Estimated by a model fitted to DFT

Compound	Space group	System	Functional	Remark	(0/-2) thermodynamic transition level above the valence band edge [eV]
monoclinic hafnia	P21/c	complex formed by Ba replacing Hf and Be replacing Hf	ML-predicted HSE06 hybrid DFT	shallow levels aren't counted	1.44